B2MgSrSe6 in No. 148 was studied in ML-r²SCAN+U, where its C44 equals 12.9 GPa.
Within ML-r2SCAN, Mg9In2Sn7Rh6 in No. 139 is found to have a C13 of 55 GPa.